Properties predicted by machine learning

We ran ML-r²SCAN+U and HSE06 on Zn2MgTeO6 in P-1 and found that its optical permittivity ε_opt is 3.46.